# Learned estimates of DFT results

monoclinic Cu₂HgGeSeS₃ (Cm, monoclinic), substitutional Rh on the Hg site by ML-DFT-HSE06 (remark: further charges may be stable) -> (0/1−) level relative to the valence band maximum 0.86 eV
orthorhombic TlNb₃O₈(110) slab (Pmmn, orthorhombic) by an ML model of the study of adsorption in HSE06 (starting from r²SCAN's structures) -> H adsorption energy (HSE06) 0.36 eV
Cs2MnO2 (I4/mmm) by ML-r²SCAN+U -> bulk elastic modulus 26.6 GPa
Si₂N₂O(010) covered by TiN(001) by ML-r²SCAN+rVV10 with HSE06 band edges -> φ_Bn 3.71 eV
cubic Cu₃TaS₄ (copper tantalum sulfide) (P-43m, cubic), Cu-on-Ta antisite by ML-r²SCAN with HSE06 band edges (remark: further charges may be stable) -> (1+/0) level relative to the valence band maximum 0.41 eV
non-crystalline Mg-Si-O-N (cation ratio Mg:Si = 60:40, N/(N+O) = 0.12) by an ML model of a learned potential -> density 2.79 g/cm^3
NbS/β-Ga₂O₃(001) Schottky contact by ML-DFT-r2SCAN -> specific interfacial energy 0.23 J m⁻²
triclinic GaRhF₆ (P-1, triclinic) by ML-DFT-HSE06 -> clamped-ion dielectric permittivity ε(∞) 2.70
tetragonal La₇Lu₄Mg₄Ge (P4/mmm, tetragonal) by ML-r²SCAN+rVV10 -> bulk elastic modulus 39.7 GPa
β-Al1.5In0.5O3/β-AlGaO3 on β-Al1.5Ga0.5O3(010) by an ML model of a dielectric-dependent hybrid + SOC (remark: this method failed a lab check) -> VBM of β-Al₁.₅In₀.₅O₃ relative to β-AlGaO₃ -0.17 eV
bilayer SnBi2Te4 by ML-r²SCAN+rVV10 (remark: this method failed a lab check) -> work of separation W_sep 0.310 J m⁻²
trigonal SrCa₂O₃(10-11) slab (P-3m1, trigonal), from the bulk band edges by ML-DFT-HSE06 -> ionization potential 4.36 eV
non-crystalline Ir–Si–C–O (23 at.% Ir, 21 at.% Si, 48 at.% C and 8 at.% O, 2.955 g/cm3) by ML-r²SCAN+rVV10 (remark: a learned potential made the glass) -> formation energy 0.02 eV per atom
orthorhombic Ni₇AlP(010) slab (Pmmm, orthorhombic) by ML-RPBE -> RPBE adsorption energy of HCOO -1.28 eV
hexagonal Ba₄Mn₃Si₅ (P-6m2, hexagonal) by ML-DFT-r2SCAN -> bulk elastic modulus 45.9 GPa
tetragonal Sr₂NiMoO₆ (strontium nickel molybdate) (I4/m, tetragonal), Mo/Ni site exchange, charge: 0 by ML-r²SCAN+U -> ΔE for site exchange of a nearby atom pair 2.79 eV